Estimated by a model fitted to DFT

h-BN (space group P63/mmc), complex of germanium replacing a boron atom and silicon on the nitrogen site; ML-estimated HSE06 (remark: shallow levels aren't counted); position of the +3/+2 level above the VBM 0.14 eV
wurtzite GaN, zirconium in place of one gallium atom beside lithium at a gallium site; ML-predicted HSE06 (remark: shallow levels aren't counted); thermodynamic charge transition level (+1/0) from the valence band 0.13 eV
bixbyite In2O3, Cl replacing an O atom paired with a Li_In substitution; estimated HSE06 (remark: shallow levels aren't counted); ε(+1/0) − E_V 0.73 eV
zinc-blende GaAs, nearest-neighbour pair of a single Nb atom replacing Ga and the In_Ga substitutional defect; ML-HSE06; binding energy (positive if they attract) (In_Ga(0) + Nb_Ga(0) → In_Ga–Nb_Ga(0)) 0.06 eV